Estimates, from a fitted model

BaMo2 has an ML-estimated bulk modulus that is 65 GPa.

Co7NiO4 displays an ML-estimated incompressibility of 168 GPa.